Surrogate-model predictions for possibly hypothetical materials:

At the ML-r2SCAN+rVV10 level, TaN (11-20) (P-62m)/MgGeN2 (100) (remark: this method failed a lab check) shows an interfacial work of separation of 1.85 J/m^2. According to ML-r2SCAN+rVV10, amorphous W69Ge31 oxide (remark: a learned potential made the glass) has a Young modulus of 38.3 GPa.